# Estimates from a network trained on simulations for materials that may not exist (not calculations)

[ML-RPBE] (100) FrSmW2O8 surface in P4/nnc: RPBE adsorption energy of CO = -0.2 eV
[an ML model of the study of adsorption in HSE06+D4 (starting from r²SCAN's structures)] (11-2) C10H9NO5S surface in P-1: energy change on hydrogen adsorption using the HSE06 hybrid functional with Grimme's D4 dispersion = 0.1 eV
[an ML model of the study of adsorption in HSE06+D4 (starting from r²SCAN+rVV10's structures)] (10-14) Sc2CN surface in R-3m: energy change on sulfur adsorption using the HSE06 hybrid functional with Grimme's D4 dispersion = -2.7 eV
[an ML model of the study of adsorption in HSE06+D4 (starting from r²SCAN's structures)] CaPt4Sn in F-43m, (110) surface: energy change on hydrogen adsorption using the HSE06 hybrid functional with Grimme's D4 dispersion = -0.9 eV
[ML-RPBE] (010) SrCa2Pt surface in Cmcm: DFT (RPBE) adsorption energy for H* = -0.5 eV
[ML-RPBE] (12-30) Mg9Ge5 surface in P63/m: DFT (RPBE) adsorption energy for H* = -0.4 eV
[ML-RPBE] (100) ZrTiSb2 surface in P21: DFT (RPBE) adsorption energy for S* = -2.2 eV
[an ML model of the study of adsorption in HSE06 (starting from r²SCAN's structures)] Ta2Nb3W3 in Immm, (010) surface: HSE06 adsorption energy of C = 0.7 eV
[an ML model of the study of adsorption in HSE06 (starting from r²SCAN+rVV10's structures)] Fe5CoB4 in Pnma, (001) surface: HSE06 adsorption energy of H = -0.6 eV
[ML-RPBE] (001) Y2RuSi surface in P21/m: RPBE adsorption energy of OH = -1.8 eV
[an ML model of the study of adsorption in HSE06+D4 (starting from r²SCAN's structures)] Nb2Ru2C3 in C2/m, (100) surface: ΔE_ads(CO) at the HSE06-D4 level = -2.0 eV
[ML-RPBE] (11-1) Ti3Rh2Pd2 surface in C2/m: RPBE adsorption energy of OH = -1.5 eV
[ML-RPBE] (10-12) LiRhBi surface in P63/mmc: DFT (RPBE) adsorption energy for N* = 0.8 eV
[an ML model of the study of adsorption in HSE06 (starting from r²SCAN's structures)] (0001) MnSi3Sn4 surface in P-3m1: HSE06 adsorption energy of O = 0.8 eV
[ML-RPBE] (101) HfTi3N4 surface in I4/mmm: RPBE adsorption energy of CO = -0.9 eV
[ML-r²SCAN] (02-21) Cd7As29P surface in P3: ΔE_H* (r2SCAN) = -0.3 eV
[ML-r²SCAN] (001) Ca2SiO4 surface in Pna21: H2O adsorption energy (r2SCAN) = -1.0 eV
[an ML model of the study of adsorption in HSE06+D4 (starting from r²SCAN's structures)] TaCrSi in Pnma, (001) surface: ΔE_ads(NH3) at the HSE06-D4 level = -1.5 eV
[ML-RPBE] (0001) Sc2MgS surface in R3m: DFT (RPBE) adsorption energy for H* = -1.0 eV
[ML-BEEF-vdW, on RPBE's structures] (10-1) Hf6N5 surface in C2/m: N adsorption energy (BEEF-vdW) = -2.8 eV
[ML-RPBE] (061) Ba2BiZnS5 surface in Cmc21: RPBE adsorption energy of CO = -0.3 eV
[ML-RPBE] Rh2Np3O7S in Cm, (010) surface: DFT (RPBE) adsorption energy for H* = -0.5 eV
[ML-RPBE] LaNi2Si2 in I4/mmm, (001) surface: DFT (RPBE) adsorption energy for N* = -1.1 eV
[ML-RPBE] BaNiO2 in Cmcm, (010) surface: DFT (RPBE) adsorption energy for O* = 1.9 eV